Surrogate-model predictions

HfO2 (Pca21), Te on O's site next to interstitial H / ML-DFT-HSE06 / association energy (Te_O′′ + Hᵢ′ ⇌ (Te_O-Hᵢ)′′′, isolated defects minus complex): 0.57 eV
theta-alumina (C2/m), V_O–As_Al complex / ML-DFT-HSE06 / association energy (As_Al× + V_O× ⇌ (As_Al-V_O)×, isolated defects minus complex): 1.59 eV